Machine-learning estimates.

La3Al2In2Ag6 in P-3m1 was studied in ML-r2SCAN meta-GGA, where its colour CIELAB (L*) equals 79.5.
Within ML-r2SCAN meta-GGA, hexagonal Hg4Si2H in #174 is found to have a colour CIELAB (L*) of 79.9.
monoclinic Zr2IrAs in #11 was studied in ML-r2SCAN meta-GGA, where its colour CIELAB (L*) equals 73.3.
Within ML-r2SCAN meta-GGA, Sr3Mg7Ga4 in C2/m is found to have a colour CIELAB (L*) of 82.8.
monoclinic Pd3SrFe8 in #12 was studied in ML-r2SCAN meta-GGA, where its colour CIELAB (L*) equals 79.6.
monoclinic NbRh3P2 in #12 was studied in ML-r2SCAN meta-GGA, where its colour CIELAB (L*) equals 78.8.
UGa6 in P4/nbm was studied in ML-r2SCAN meta-GGA, where its colour CIELAB (L*) equals 82.6.
Within ML-r2SCAN meta-GGA, orthorhombic Ba2Ag3Al5 in #72 is found to have a colour CIELAB (L*) of 79.2.
Ir7Be4Si3 in R-3m was studied in ML-r2SCAN meta-GGA, where its colour CIELAB (L*) equals 72.0.
trigonal Sr6RhPt in #163 was studied in ML-r2SCAN meta-GGA, where its colour CIELAB (L*) equals 78.1.
Within ML-r2SCAN meta-GGA, monoclinic PtGeAl in #14 is found to have a colour CIELAB (L*) of 75.2.
Within ML-r2SCAN meta-GGA, monoclinic Ca2Zr4V4Ge5N5 in #5 is found to have a colour CIELAB (L*) of 75.5.